K3Ag3Nb2S8 (space group C2/c, monoclinic)
functional: ML-r2SCAN+rVV10
E_f: -1.0 eV/atom